A fitted model's guesses for known or invented materials (not first-principles results).

an ML model of the study of a defect (r²SCAN, against HSE06's band edges) run on cadmium orthosilicate [I4̄2d], Zn in an interstitial position (remark: further charges may be stable) finished: ΔH_f of the defect at E_F = E_VBM + E_g/2 in its most favorable growth limit = 0.06 eV
ML-r²SCAN+rVV10 with HSE06 band edges run on MoTe2 [R3m], Mo vacancy, in the growth that favours it most (remark: further charges may be stable) finished: defect formation energy E^f for a mid-gap Fermi level = 2.78 eV
ML-r²SCAN with HSE06 band edges run on GaZnTiScO₆ [P2₁/c], Zn-on-Ga antisite defect, at the chemical potential limit most favorable to the defect (remark: further charges may be stable) finished: defect formation energy E^f for a mid-gap Fermi level = 0.49 eV
ML-r²SCAN with HSE06 band edges run on HZO [P2₁], F at the O position, at the chemical potential limit most favorable to the defect (remark: further charges may be stable) finished: defect formation energy E^f for a mid-gap Fermi level = -1.45 eV
an ML model of the study of a defect (r²SCAN, against HSE06's band edges) run on orthorhombic tantalum(V) nitride, C in an interstitial position (remark: further charges may be stable) finished: ΔH_f of the defect at E_F = E_VBM + E_g/2 in its most favorable growth limit = 1.03 eV
ML-r²SCAN with HSE06 band edges run on lanthanum hafnate [Fd3̄m], Ca at the La position, at the chemical potential limit most favorable to the defect (remark: further charges may be stable) finished: defect formation energy E^f for a mid-gap Fermi level = -0.66 eV
an ML model of the study of a defect (r²SCAN, against HSE06's band edges) run on titanium dioxide [Pbca], Cl at the O position (remark: further charges may be stable) finished: ΔH_f of the defect at E_F = E_VBM + E_g/2 in its most favorable growth limit = 0.37 eV
ML-r²SCAN with HSE06 band edges run on gallium phosphate [P3₁21], N at the O position, at the chemical potential limit most favorable to the defect (remark: further charges may be stable) finished: defect formation energy E^f for a mid-gap Fermi level = 2.51 eV
ML-r²SCAN+rVV10 with HSE06 band edges run on TiBa₃S₅ [I4/mcm], Al at the Ti position, at the chemical potential limit most favorable to the defect (remark: further charges may be stable) finished: defect formation energy E^f for a mid-gap Fermi level = -0.35 eV
ML-r²SCAN with HSE06 band edges run on Nd2O3 [P-3m1], Co on Nd's site, in the growth that favours it most (remark: further charges may be stable) finished: defect formation energy E^f for a mid-gap Fermi level = 1.31 eV
an ML model of the study of a defect (r²SCAN+rVV10, against HSE06's band edges, with one trapped carrier's self-interaction removed) run on aluminum antimonate [P4̄2₁m], Mg at the Al position (remark: further charges may be stable) finished: ΔH_f of the defect at E_F = E_VBM + E_g/2 in its most favorable growth limit = 0.80 eV
an ML model of the study of a defect (r²SCAN, against HSE06's band edges) run on Bi4O4Se3 [Amm2], Pb on Bi's site (remark: further charges may be stable) finished: ΔH_f of the defect at E_F = E_VBM + E_g/2 in its most favorable growth limit = -0.06 eV
ML-r²SCAN with HSE06 band edges run on tin(II) metaphosphate [R3̄], S in an interstitial position, at the chemical potential limit most favorable to the defect (remark: further charges may be stable) finished: defect formation energy E^f for a mid-gap Fermi level = 2.92 eV
ML-r²SCAN with HSE06 band edges run on PaPrO₄ [R3̄m], O self-interstitial, at the chemical potential limit most favorable to the defect (remark: further charges may be stable) finished: defect formation energy E^f for a mid-gap Fermi level = 1.26 eV
ML-r²SCAN+rVV10 with HSE06 band edges run on Ga₂TeS₂ [I4₁md], F at the Te position, at the chemical potential limit most favorable to the defect (remark: further charges may be stable) finished: defect formation energy E^f for a mid-gap Fermi level = 1.99 eV
ML-r²SCAN+rVV10 with HSE06 band edges run on Ca4AuSb3 [Fdd2], interstitial Ca, in the growth that favours it most (remark: further charges may be stable) finished: defect formation energy E^f for a mid-gap Fermi level = 2.16 eV
ML-r²SCAN with HSE06 band edges run on Zn₃MgTe₄ [P4̄3m], Al at the Mg position, at the chemical potential limit most favorable to the defect (remark: further charges may be stable) finished: defect formation energy E^f for a mid-gap Fermi level = 0.05 eV
ML-r²SCAN with HSE06 band edges run on Al₂Ag₂Se₃S [C2], N at the S position, at the chemical potential limit most favorable to the defect (remark: further charges may be stable) finished: defect formation energy E^f for a mid-gap Fermi level = 1.97 eV
ML-r²SCAN with HSE06 band edges run on Tl₂MgO₄ [Cmce], Tl self-interstitial, at the chemical potential limit most favorable to the defect (remark: further charges may be stable) finished: defect formation energy E^f for a mid-gap Fermi level = 0.90 eV
an ML model of the study of a defect (r²SCAN, against HSE06's band edges) run on Al₃InP₄ [P4̄3m], vanadium at the In position (remark: further charges may be stable) finished: ΔH_f of the defect at E_F = E_VBM + E_g/2 in its most favorable growth limit = 1.52 eV
ML-r²SCAN with HSE06 band edges run on ThV₂O₇·2H₂O [P1̄], vacancy on the O sublattice, at the chemical potential limit most favorable to the defect (remark: further charges may be stable) finished: defect formation energy E^f for a mid-gap Fermi level = 0.80 eV
an ML model of the study of a defect (r²SCAN+rVV10, against HSE06's band edges) run on Zn₂HgS₃ [P6̄2m], Se at the S position (remark: further charges may be stable) finished: ΔH_f of the defect at E_F = E_VBM + E_g/2 in its most favorable growth limit = 0.11 eV
ML-r²SCAN with HSE06 band edges run on lithium tetraselenophosphate [I4̄2m], As at the Se position, at the chemical potential limit most favorable to the defect (remark: further charges may be stable) finished: defect formation energy E^f for a mid-gap Fermi level = 2.00 eV
ML-r²SCAN with HSE06 band edges run on Cd₃ZrMg₃O₈ [Fm3̄m], Mg self-interstitial, at the chemical potential limit most favorable to the defect (remark: further charges may be stable) finished: defect formation energy E^f for a mid-gap Fermi level = 0.27 eV
ML-r²SCAN with HSE06 band edges run on Ba2LaBiO6 [C2/m], Rh on Ba's site, in the growth that favours it most (remark: further charges may be stable) finished: defect formation energy E^f for a mid-gap Fermi level = 2.59 eV
ML-r²SCAN+rVV10 with HSE06 band edges run on CuBa₂Sb [Fm3̄m], H in an interstitial position, at the chemical potential limit most favorable to the defect (remark: further charges may be stable) finished: defect formation energy E^f for a mid-gap Fermi level = 0.87 eV
an ML model of the study of a defect (r²SCAN, against HSE06's band edges, with one trapped carrier's self-interaction removed) run on tellurium dioxide [P4₁2₁2], I at the Te position (remark: further charges may be stable) finished: ΔH_f of the defect at E_F = E_VBM + E_g/2 in its most favorable growth limit = 1.26 eV
an ML model of the study of a defect (r²SCAN+rVV10, against HSE06's band edges) run on SnPbTe₂ [P4/mmm], H in an interstitial position (remark: further charges may be stable) finished: ΔH_f of the defect at E_F = E_VBM + E_g/2 in its most favorable growth limit = 1.61 eV
an ML model of the study of a defect (r²SCAN, against HSE06's band edges) run on yttrium scandate [Ibca], F in an interstitial position (remark: further charges may be stable) finished: ΔH_f of the defect at E_F = E_VBM + E_g/2 in its most favorable growth limit = 0.02 eV
ML-r²SCAN+rVV10 with HSE06 band edges run on ScBi₃Se₆ [R3̄m], vacancy on the Sc sublattice, at the chemical potential limit most favorable to the defect (remark: further charges may be stable) finished: defect formation energy E^f for a mid-gap Fermi level = 0.64 eV
ML-r²SCAN with HSE06 band edges run on FeSbSe [P2₁/c], Cl at the Se position, at the chemical potential limit most favorable to the defect (remark: further charges may be stable) finished: defect formation energy E^f for a mid-gap Fermi level = 1.28 eV
ML-r²SCAN with HSE06 band edges run on HgAg₂GeS₄ [Pc], P at the S position, at the chemical potential limit most favorable to the defect (remark: further charges may be stable) finished: defect formation energy E^f for a mid-gap Fermi level = 1.23 eV